Estimates for ideal, clean interfaces

| Formula | Method | Remark | Result |
|---|---|---|---|
| hexagonal Ta2AlC(0001)/tetragonal MnPt(001) interface | surrogate r2SCAN+rVV10 | - | work per unit area to separate the interface into two free surfaces 4.6 J/m² |
| cubic CuAu3(111)/orthorhombic Bi2MoO6(120) interface | surrogate r2SCAN+rVV10 | this method failed a lab check: work of separation | work per unit area to separate the interface into two free surfaces 0.8 J/m² |
| hexagonal Ru(0001)/hexagonal CdS(0001)A interface | surrogate r2SCAN+rVV10 | this method failed a lab check: work of separation | work per unit area to separate the interface into two free surfaces 2.2 J/m² |
| Pt3Sn(111) on GaPO4(01−12) (berlinite structure) | surrogate r2SCAN+rVV10 | this method failed a lab check: a work of adhesion's change between two substrates | reversible work per unit area to separate the interface into two free surfaces 0.9 J/m² |
| cubic SrHg(110)/orthorhombic YF3(010) interface | surrogate r2SCAN+rVV10 | this method failed a lab check: work of separation | work per unit area to separate the interface into two free surfaces 0.5 J/m² |
| Fm-3m ThN(100) on P21/c LaTaO4(001) | surrogate r2SCAN+rVV10 | this method failed a lab check: work of separation | work per unit area to separate the interface into two free surfaces 1.6 J/m² |
| Pna21 LiB3O5(100) on Pnma ScAlO3(100) | surrogate r2SCAN+rVV10 | - | work per unit area to separate the interface into two free surfaces 2.3 J/m² |
| orthorhombic RbO(001)/tetragonal K2PtCl4(201) interface | surrogate r2SCAN+rVV10 | - | work per unit area to separate the interface into two free surfaces 0.3 J/m² |